# Predictions of a model fitted to DFT for possibly hypothetical materials (not first-principles results)

At the ML-r²SCAN+rVV10 and r²SCAN level, Ba₂Se₂ [No. 189] shows an αh of 2.84. According to ML-r²SCAN+rVV10 and r²SCAN, C₅H₆AsCl₄O [No. 9] has an αh of 6.1. According to ML-r2SCAN, ordered KInGaP₂O₉H [No. 2] has an αh of 9.2. According to ML-r2SCAN, CaMgO2 [Pnma] has an αh of 5.1. At the ML-r2SCAN level, ordered Hf₀.₁₂₅Ti₀.₈₇₅O₂ [No. 154] shows an αh of 3.6. At the ML-r²SCAN+rVV10 and r²SCAN level, Ba4Sb2Te [I-42d] shows an αh of 1.36. According to ML-r2SCAN, InGeON [No. 26] has an αh of 1.32. At the ML-r²SCAN+rVV10 and r²SCAN level, Si2Ge8Te9S3 [R3m] shows an αh of 0.45. According to ML-r2SCAN, Ge₂Se₃O₈ [No. 15] has an αh of 5.7. At the ML-r²SCAN+rVV10 and r²SCAN level, HfSb₂O₆F₂ [No. 164] shows an αh of 5.0. At the ML-r2SCAN level, Sm₂(CN₂)₃ [No. 12] shows an αh of 3.4. At the ML-r2SCAN level, Ca₂SnOF₆ [No. 12] shows an αh of 12.1. At the ML-r2SCAN level, Ca3Y2Sn3O12 [Cm] shows an αh of 5.3. At the ML-r2SCAN level, Rb4Zn4PN3 [P222] shows an αh of 2.97. At the ML-r²SCAN+rVV10 and r²SCAN level, AlInGaS₆ [No. 10] shows an αh of 1.85. According to ML-r2SCAN, ordered Sn₀.₅Ge₀.₅PO₄ [No. 15] has an αh of 8.0.